Within ML-DFT (r2SCAN), TaN (tantalum nitride) in I4$_{1}$md (remark: without LO-TO splitting) is found to have an ω$_{max}$(Γ) of 616 cm-1. NiAl(110) on LiTaO3(11−20) (lithium niobate structure) was studied in ML-r2SCAN+rVV10 (remark: this method failed a lab check), where its ideal work of separation equals 1.3 J m⁻². Within ML-r2SCAN+rVV10, ZrTaF (zirconium tantalum fluoride) in Cm is found to have a compression modulus of 104 GPa. Within ML-r2SCAN+rVV10 with HSE06 band edges, Cu$_{3}$Au(111)/SiO$_{2}$(101) (α-cristobalite structure) is found to have an n-type SBH of 4.0 eV. Within ML-r2SCAN with hybrid band edges, amorphous Sm0.8La0.2O1.5 on GaAs (remark: a learned potential made the glass; this method failed a lab check; 4f levels left out) is found to have a conduction band discontinuity ΔE$_{c}$ (positive if higher in Sm$_{0.8}$La$_{0.2}$O$_{1.5}$) of 1.7 eV. Within ML-DFT (r2SCAN), Y$_{10}$In$_{2}$SbC$_{3}$ in P2/c is found to have a ΔH$_{f}$ of -0.6 eV/atom. K$_{3}$GeBS$_{5}$ in P$\bar{1}$ was studied in ML-DFT (r2SCAN), where its ε(0) equals 7. Within ML-DFT (r2SCAN), the (20-1) surface of In2P4O13 in C2/c (from the bulk band edges) is found to have an ionisation energy of 9.1 eV.